Surrogate-model predictions for real and hypothetical materials (not first-principles results)

With ML-r2SCAN, we obtain for CoAs (P63/mmc) a predicted E_gap of 0.00 eV.
Calculations on monoclinic CeO2 (C2/m) with ML-r2SCAN0 yield a predicted E_gap of 4.64 eV.
With ML-r2SCAN, we obtain for orthorhombic Ta2RhPt5 (Amm2) a predicted E_gap of 0.00 eV.
With ML-r2SCAN, we obtain for trigonal La3Mg3Te2In (P3) a predicted E_gap of 0.00 eV.
With ML-r2SCAN, we obtain for trigonal Y7ZnZr8N16 (P3) a predicted E_gap of 0.00 eV.
Calculations on orthorhombic Mg5Au2Ge (Pbam) with ML-r2SCAN yield a predicted E_gap of 0.00 eV.
With ML-r2SCAN+rVV10, we obtain for tetragonal Cd3Bi9Sb4As9S15 (P-42m) a predicted E_gap of 0.29 eV.
Calculations on orthorhombic Zr3PdS (Cmcm) with ML-r2SCAN+rVV10 yield a predicted E_gap of 0.00 eV.
With ML-r2SCAN+U, we obtain for rhombohedral Ta12Zn4Ni2O27 (R-3m) a predicted E_gap of 0.41 eV.
Calculations on monoclinic Rb6Cu2Si3Te6AuS9 (C2) with ML-r2SCAN+rVV10 yield a predicted E_gap of 0.39 eV.
With ML-r2SCAN, we obtain for cubic Ba4Ga6O12S (I-43m) a predicted E_gap of 3.03 eV.
With ML-r2SCAN, we obtain for tetragonal Nb14Zn7P3Au8 (I4) a predicted E_gap of 0.00 eV.